Estimates, from a fitted model

For each compound: ML-estimated elastic constant C44 [GPa]; ML-estimated average volume per atom [Å³]; ML-estimated bulk modulus [GPa]
Au1 F1 | 6.0 17.42 28.6
Mn2 O1 (Pn-3m) | 66 11.76 117
YbZnPS | 37 20.3 78
Ba2B2Te5 | 14 32.7 22.4
Nb2 O9 Pb3 Zn1 | 54 13.55 109
Nb0.55Mo0.45 | 54 16.71 212
As0.3Sb0.7 | 37 27.5 42.3
MnGe4C3 | 51 14.24 95